Estimates, from a fitted model

ML-estimated index n
NaHoP2O7 1.61
CsAlSe2O6 1.73
CaFe4O7 2.33
ZnSnBF7 1.53
CuH4I0.2Cl1.8O2 1.71
MnMgF6 1.54
CCsFeO4 1.76
(OF4)2MoCl6 1.74